Estimates for ideal, clean interfaces

* MgB₇(010) on top of AlInAs₂(112) [zincblende (110)]: estimated r2SCAN+rVV10 work of separation 2.54 J/m²